Rough figures, taken from calculations and perturbed at random

Q: What does approximate HSE06 give for the 1NN complex of P at a site normally held by N with a single Ca atom replacing Ga in wurtzite GaN (remark: Ca_Ga–P_N can rearrange into a lower defect)?
A: The pair binding energy at total charge 0 is 0.11 eV.

Q: What does approximate HSE06 give for the P-on-Ge substitution adjacent to the Sb_Ge substitutional defect in germanium?
A: The binding energy (positive if they attract) (P_Ge(+1) + Sb_Ge(+1) → P_Ge–Sb_Ge(+2)) is -0.24 eV.

Q: What does approximate r2SCAN give for P atom at an interstitial site carrying total charge -1 in HfO2 (monoclinic)?
A: The kinetic barrier to long-range diffusion (within the (1 0 0) plane) is 1.27 eV.

Q: What does approximate HSE06 give for the Ga-on-Hf substitution in the first coordination shell of F at a site normally held by O in Hf0.5Zr0.5O2 in hafnia's polar orthorhombic form, with Hf and Zr in alternate (001) planes?
A: The ε(+1/0) − E_V is 1.27 eV.

Q: What does approximate HSE06 give for nitrogen in place of one carbon atom paired with a vacant silicon site in 4H-SiC (remark: N_C–v_Si can rearrange into a lower defect; v_Si can rearrange into a lower defect)?
A: The binding energy (positive if they attract) (N_C(+1) + v_Si(-3) → N_C–v_Si(-2)) is 3.52 eV.

Q: What does approximate HSE06 give for the nearest-neighbour pair of one H atom in an interstitial position and the V_O defect in bixbyite In2O3 (remark: the atom fills the vacancy)?
A: The binding energy, neutral complex from neutral partners is 0.23 eV.

Task: estimate the approximate HSE06 result for Ge substituting for Zr as a nearest neighbour of Ti on the Zr sublattice in monoclinic ZrO2 [P21/c] (remark: the host may rearrange around Ge_Zr–Ti_Zr(+2)).
Answer: E_C − ε(+2/+1) 4.5 eV

Q: What does approximate HSE06 give for the Zn vacancy beside W replacing an In atom in InGaZnO4 [P2/m] (an ordered alloy)?
A: The ε(+1/0) − E_V is 2.69 eV.